# Learned estimates of DFT results

Within ML-r2SCAN, quasi-harmonic to first order, Sc5Bi3 (Pnma) is found to have a direction-averaged linear expansion coefficient α<sub>L</sub>(300 K) computed with the r2SCAN functional of 14 ×10⁻⁶ K⁻¹.

triclinic SrCaAuI<sub>7</sub> (P-1) was studied in ML-r2SCAN+rVV10, quasi-harmonic to first order, where its direction-averaged linear expansion coefficient α<sub>L</sub>(300 K) computed with the r2SCAN functional equals 25 ×10⁻⁶ K⁻¹.

orthorhombic Ta<sub>6</sub>Mn<sub>2</sub>FeSi<sub>9</sub> (Pmma) was studied in ML-r2SCAN, quasi-harmonic to first order, where its direction-averaged linear expansion coefficient α<sub>L</sub>(300 K) computed with the r2SCAN functional equals 8 ×10⁻⁶ K⁻¹.

Within ML-r2SCAN, monoclinic BaWN<sub>3</sub> (C2/m) is found to have a direction-averaged coefficient of linear thermal expansion (CLTE) at room temperature of 8 ×10⁻⁶ K⁻¹.

Within ML-r2SCAN, quasi-harmonic to first order, rhombohedral NbZn<sub>2</sub>Ga<sub>4</sub>Co<sub>3</sub> (R-3m) is found to have a direction-averaged linear expansion coefficient α<sub>L</sub>(300 K) computed with the r2SCAN functional of 13 ×10⁻⁶ K⁻¹.

Within ML-r2SCAN, quasi-harmonic to first order, hexagonal Rb<sub>6</sub>Si<sub>10</sub>O<sub>23</sub> (P-62m) is found to have a direction-averaged linear expansion coefficient α<sub>L</sub>(300 K) computed with the r2SCAN functional of 7 ×10⁻⁶ K⁻¹.

Within ML-r2SCAN, quasi-harmonic to first order, tetragonal CaHf<sub>7</sub>Mn<sub>4</sub>Mo<sub>4</sub> (I4mm) is found to have a direction-averaged linear expansion coefficient α<sub>L</sub>(300 K) computed with the r2SCAN functional of 9 ×10⁻⁶ K⁻¹.

tetragonal YIrP (I4<sub>1</sub>md) was studied in ML-r2SCAN, quasi-harmonic to first order, where its direction-averaged linear expansion coefficient α<sub>L</sub>(300 K) computed with the r2SCAN functional equals 8 ×10⁻⁶ K⁻¹.

Within ML-r2SCAN, orthorhombic Ba<sub>2</sub>Ta<sub>8</sub>CoSi<sub>5</sub> (Pmmm) is found to have a direction-averaged coefficient of linear thermal expansion (CLTE) at room temperature of 8 ×10⁻⁶ K⁻¹.

Within ML-r2SCAN, trigonal Zr<sub>6</sub>O<sub>2</sub>N (P-31m) is found to have a direction-averaged coefficient of linear thermal expansion (CLTE) at room temperature of 7 ×10⁻⁶ K⁻¹.

orthorhombic CaSb<sub>2</sub>O<sub>4</sub> (Pbcm) was studied in ML-r2SCAN, where its direction-averaged coefficient of linear thermal expansion (CLTE) at room temperature equals 13 ×10⁻⁶ K⁻¹.

Within ML-r2SCAN+rVV10, quasi-harmonic to first order, orthorhombic KN<sub>4</sub> (Immm) is found to have a direction-averaged linear expansion coefficient α<sub>L</sub>(300 K) computed with the r2SCAN functional of 38 ×10⁻⁶ K⁻¹.

monoclinic Ho<sub>2</sub>LuScC<sub>3</sub> (C2/m) was studied in ML-r2SCAN, quasi-harmonic to first order, where its direction-averaged linear expansion coefficient α<sub>L</sub>(300 K) computed with the r2SCAN functional equals 7 ×10⁻⁶ K⁻¹.

Within ML-r2SCAN, quasi-harmonic to first order, monoclinic Hf<sub>4</sub>ThTa<sub>2</sub>Al<sub>6</sub>Ni<sub>7</sub>W<sub>2</sub> (Cm) is found to have a direction-averaged linear expansion coefficient α<sub>L</sub>(300 K) computed with the r2SCAN functional of 7 ×10⁻⁶ K⁻¹.

cubic ScPa<sub>3</sub>C<sub>4</sub> (Pm-3m) was studied in ML-r2SCAN, where its direction-averaged coefficient of linear thermal expansion (CLTE) at room temperature equals 7 ×10⁻⁶ K⁻¹.

Within ML-r2SCAN, quasi-harmonic to first order, La2Co3Ge (I-43m) is found to have a direction-averaged linear expansion coefficient α<sub>L</sub>(300 K) computed with the r2SCAN functional of 15 ×10⁻⁶ K⁻¹.

Within ML-r2SCAN, hexagonal Ba<sub>4</sub>Sb<sub>5</sub> (P6<sub>3</sub>/mmc) is found to have a direction-averaged coefficient of linear thermal expansion (CLTE) at room temperature of 17 ×10⁻⁶ K⁻¹.

Within ML-r2SCAN, quasi-harmonic to first order, Be2V12HgGe6O36 (R3) is found to have a direction-averaged linear expansion coefficient α<sub>L</sub>(300 K) computed with the r2SCAN functional of 5 ×10⁻⁶ K⁻¹.

Within ML-r2SCAN, quasi-harmonic to first order, K2YMn3O7 (Pmmm) is found to have a direction-averaged linear expansion coefficient α<sub>L</sub>(300 K) computed with the r2SCAN functional of 13 ×10⁻⁶ K⁻¹.

rhombohedral Sn<sub>3</sub>Mn<sub>3</sub>Ag<sub>2</sub> (R3m) was studied in ML-r2SCAN, where its direction-averaged coefficient of linear thermal expansion (CLTE) at room temperature equals 20 ×10⁻⁶ K⁻¹.

trigonal HfTa<sub>2</sub>Co<sub>2</sub>AgInSn<sub>2</sub> (P3m1) was studied in ML-r2SCAN, quasi-harmonic to first order, where its direction-averaged linear expansion coefficient α<sub>L</sub>(300 K) computed with the r2SCAN functional equals 8 ×10⁻⁶ K⁻¹.

rhombohedral MgSc<sub>2</sub>SnO<sub>6</sub> (R3) was studied in ML-r2SCAN, quasi-harmonic to first order, where its direction-averaged linear expansion coefficient α<sub>L</sub>(300 K) computed with the r2SCAN functional equals 7 ×10⁻⁶ K⁻¹.

Within ML-r2SCAN, quasi-harmonic to first order, rhombohedral Ca<sub>6</sub>Ag<sub>7</sub> (R-3m) is found to have a direction-averaged linear expansion coefficient α<sub>L</sub>(300 K) computed with the r2SCAN functional of 19 ×10⁻⁶ K⁻¹.

tetragonal CsMn<sub>2</sub>O<sub>4</sub> (I4<sub>1</sub>/amd) was studied in ML-r2SCAN, quasi-harmonic to first order, where its direction-averaged linear expansion coefficient α<sub>L</sub>(300 K) computed with the r2SCAN functional equals 11 ×10⁻⁶ K⁻¹.

orthorhombic HfAlGaBi (Cmme) was studied in ML-r2SCAN, where its direction-averaged coefficient of linear thermal expansion (CLTE) at room temperature equals 15 ×10⁻⁶ K⁻¹.

Within ML-r2SCAN+rVV10, quasi-harmonic to first order, orthorhombic Ti<sub>2</sub>Ga (C222) is found to have a direction-averaged linear expansion coefficient α<sub>L</sub>(300 K) computed with the r2SCAN functional of 9 ×10⁻⁶ K⁻¹.

rhombohedral MgFeRhSi<sub>2</sub> (R-3m) was studied in ML-r2SCAN, quasi-harmonic to first order, where its direction-averaged linear expansion coefficient α<sub>L</sub>(300 K) computed with the r2SCAN functional equals 11 ×10⁻⁶ K⁻¹.

triclinic Mn<sub>2</sub>NiCuSb<sub>2</sub> (P1) was studied in ML-r2SCAN, quasi-harmonic to first order, where its direction-averaged linear expansion coefficient α<sub>L</sub>(300 K) computed with the r2SCAN functional equals 14 ×10⁻⁶ K⁻¹.

CaY2HfSe6 (R3) was studied in ML-r2SCAN+rVV10, where its direction-averaged coefficient of linear thermal expansion (CLTE) at room temperature equals 9 ×10⁻⁶ K⁻¹.

Within ML-r2SCAN, quasi-harmonic to first order, rhombohedral TaO<sub>2</sub>F (R32) is found to have a direction-averaged linear expansion coefficient α<sub>L</sub>(300 K) computed with the r2SCAN functional of 5 ×10⁻⁶ K⁻¹.

cubic CoIr<sub>2</sub>S<sub>4</sub> (Fd-3m) was studied in ML-r2SCAN, where its direction-averaged coefficient of linear thermal expansion (CLTE) at room temperature equals 6 ×10⁻⁶ K⁻¹.

Within ML-r2SCAN, quasi-harmonic to first order, ullmannite-type BiIrTe is found to have a direction-averaged linear expansion coefficient α<sub>L</sub>(300 K) computed with the r2SCAN functional of 8 ×10⁻⁶ K⁻¹.